| compound | symmetry | system | theory | remark | result |
|---|---|---|---|---|---|
| CsDy(CO3)2 | C2/c | - | ML-r2SCAN meta-GGA | - | static dielectric constant 7.9 |
| Cd₀.₄₃₇₅Zn₀.₅₆₂₅S–GaSb heterointerface, (001) orientation, at the in-plane lattice constant of InP | - | - | ML-HSE06 + spin-orbit coupling | this method failed a lab check | electron barrier from the first layer into the second 0.50 eV |
| LiTiVSe₄ (lithium titanium vanadium selenide) | #8 | (010) face | ML-r2SCAN+rVV10 | - | surface energy 0.64 J/m² |
| In₀.₆₂₅Ga₀.₃₇₅As₀.₂₅P₀.₇₅–Al₀.₆₂₅Ga₀.₃₇₅As₀.₄₃₇₅Sb₀.₅₆₂₅ heterointerface, (001) orientation, at the in-plane lattice constant of InAs | - | - | ML-HSE06 + spin-orbit coupling | this method failed a lab check | electron barrier from the first layer into the second 0.77 eV |